Machine-learning estimates:

Q: What does ML-r²SCAN+rVV10 with HSE06 band edges give for a Cu₂O (111)/trigonal PdS₂ (0001) junction?
A: The valence offset (film less substrate) is -0.33 eV.

Q: What does ML-r²SCAN+rVV10 with HSE06 band edges give for a Ga₇Te₁₀ (01-12)/MgB₇ (010) junction?
A: The valence offset (film less substrate) is 0.23 eV.

Task: estimate the ML-r²SCAN+rVV10 with HSE06 band edges result for a Sr₂B₂O₅ (001)/trigonal La₂O₃ (0001) junction.
Answer: valence offset (film less substrate) -0.73 eV

Q: What does ML-r²SCAN+rVV10 with HSE06 band edges give for an In₂Si₂O₇ (010)/CaTiO₃ (010) junction?
A: The valence offset (film less substrate) is -0.80 eV.

Q: What does ML-r²SCAN+rVV10 with HSE06 band edges give for a GaF₃ (01-12)/TlI (111) junction?
A: The valence offset (film less substrate) is -6.29 eV.

Task: estimate the ML-r²SCAN+rVV10 with HSE06 band edges result for a Bi₂S₃ (100)/ScPtSb (110) junction.
Answer: valence offset (film less substrate) -1.95 eV

Q: What does ML-r²SCAN+rVV10 with HSE06 band edges give for a K₂MgH₄ (001)/SrMg₂Bi₂ (10-11) junction?
A: The valence offset (film less substrate) is -2.87 eV.

Q: What does ML-r²SCAN+rVV10 with HSE06 band edges give for a GaAs (111)B/FeAs₂ (101) junction?
A: The valence offset (film less substrate) is 0.13 eV.